These calculated values have been blurred a little, so none is exact

With approximate HSE06, we obtain for a complex of substitutional Zr on the Al site and substitutional Zr on the Al site at nearest-neighbour separation in α-Al2O3 in R-3c a binding energy (attraction positive) for Zr_Al(-1) + Zr_Al(-1) → Zr_Al–Zr_Al(-2) of 1.61 eV.
With approximate HSE06, we obtain for a Zn_In substitution next to a F interstitial in bixbyite In2O3 in Ia-3 (remark: Zn_In–F_i(0) can rearrange into a lower defect; the host may rearrange around Zn_In–F_i(0); Zn_In–F_i can rearrange into a lower defect; F_i can rearrange into a lower defect) an energy gain upon Zn_In(0) + F_i(0) → Zn_In–F_i(0) of 0.38 eV.
With approximate HSE06, we obtain for Si occupying one Ga site directly beside the Al_Ga substitutional defect in beta-Ga2O3 in C2/m a neutral complex dissociation energy of -0.02 eV.
Calculations on Te occupying one As site with Sn on the Ga sublattice as its nearest neighbour in zinc-blende GaAs with approximate HSE06 yield a binding energy in the neutral charge state of 0.71 eV.